Machine-learning estimates, not calculations

surrogate r2SCAN+rVV10 run on Cmcm AgCuS(110) on Fd-3m Ge(110) finished: W_sep = 1.13 J m-2
surrogate r2SCAN+rVV10 run on Fd-3m ZnGa2O4(100) covered by C2/m CuAl(001) (remark: this method failed a lab check: work of separation) finished: W_sep = 2.33 J m-2
surrogate r2SCAN+rVV10 run on P41212 TeO2(101) covered by I4/mmm XeF2(101) finished: W_sep = 0.25 J m-2
surrogate r2SCAN+rVV10 run on Im-3m Mo(111) covered by R-3c Ni3C(01-12) finished: W_sep = 4.76 J m-2
surrogate r2SCAN+rVV10 run on Ia-3d Y3Al5O12(110) covered by Pa-3 PtAs2(110) finished: W_sep = 1.34 J m-2
surrogate r2SCAN+rVV10 run on Pm-3m SrHg(111) covered by Pm-3m Pd3Sn(110) finished: W_sep = 2.36 J m-2
surrogate r2SCAN+rVV10 run on P21/m HfS3(001) on Pna21 ZnSiN2(010) finished: W_sep = 0.37 J m-2
surrogate r2SCAN+rVV10 run on Fd-3m Mg2GeO4(110) covered by F-43m GaSb(110) finished: W_sep = 1.59 J m-2
surrogate r2SCAN+rVV10 run on P-4m2 HgCdTe2(100) [zincblende (110)] covered by P4/mmm MnIr(101) (remark: this method failed a lab check: work of separation) finished: W_sep = 1.62 J m-2
surrogate r2SCAN+rVV10 run on Immm CsS(010) covered by P63/mmc Be(0001) (remark: this method failed a lab check: work of separation) finished: W_sep = 0.81 J m-2
surrogate r2SCAN+rVV10 run on Fm-3m Ni(100) on Pbca ZnSb(100) (remark: this method failed a lab check: work of separation) finished: W_sep = 2.81 J m-2
surrogate r2SCAN+rVV10 run on Fm-3m Al(111) on Fm-3m YB12(110) finished: W_sep = 2.48 J m-2
surrogate r2SCAN+rVV10 run on Fm-3m NaBr(110) covered by Cmmm Nb5B6(010) (remark: this method failed a lab check: work of separation) finished: W_sep = 0.82 J m-2
surrogate r2SCAN+rVV10 run on I4/mcm Hf2Ge(211) covered by P63/mmc Ti2GaN(0001) finished: W_sep = 4.06 J m-2
surrogate r2SCAN+rVV10 run on Be(0001)–wurtzite-type GaN(10−10) interface (remark: this method failed its lab check) finished: W_sep = 1.92 J m-2
surrogate r2SCAN+rVV10 run on Cmcm YSi(001) on R-3m Bi4Se3(0001) finished: W_sep = 1.03 J m-2